Estimated by a model fitted to DFT

Task: estimate the surrogate r2SCAN+rVV10 result for rhombohedral YOF(0001)/orthorhombic Ba2ZnAs2(010).
Answer: work of separation 0.4 J m⁻²

Task: estimate the surrogate r2SCAN+rVV10 result for L12 Ni3Si(111)/hexagonal Co(10-10).
Answer: work of separation 4 J m⁻²

Q: What does surrogate r2SCAN+rVV10 give for tetragonal Nb3B2(111)/hexagonal TiSe(10-10)?
A: The work of separation is 2.8 J m⁻².

Q: What does surrogate r2SCAN+rVV10 give for cubic Ba3SnO(110)/hexagonal V2AlC(0001)?
A: The work of separation is 1.3 J m⁻².

Task: estimate the surrogate r2SCAN+rVV10 result for P42/ncm AuBr(001) on C2/c Li3TaO4(001).
Answer: work of separation 0.3 J m⁻²

Q: What does surrogate r2SCAN+rVV10 give for cementite-type Cr3C(011)/cubic Cu3NbS4(100) (remark: this method failed a lab check: work of separation)?
A: The work of separation is 2.6 J m⁻².

Q: What does surrogate r2SCAN+rVV10 give for Os(0001) on a Mn5Si3-type Ti5Si3(10−10) substrate (remark: this method has passed no lab check, and failed one on pairs that react)?
A: The work of separation is 5.5 J m⁻².

Task: estimate the surrogate r2SCAN+rVV10 result for orthorhombic Sr3GeO(100)/tetragonal LaOF(100).
Answer: work of separation 1.3 J m⁻²

Task: estimate the surrogate r2SCAN+rVV10 result for tetragonal Pd4Se(100)/hexagonal WC(11-20).
Answer: work of separation 4.6 J m⁻²

Task: estimate the surrogate r2SCAN+rVV10 result for cubic CdS(100)/cubic SrCl2(111).
Answer: work of separation 0.3 J m⁻²

Q: What does surrogate r2SCAN+rVV10 give for P63/mmc InGaO3(0001) on Pm-3m BaSnO3(110)?
A: The work of separation is 1.8 J m⁻².

Task: estimate the surrogate r2SCAN+rVV10 result for β-Co(111)/tetragonal CuAl2(211).
Answer: work of separation 3.6 J m⁻²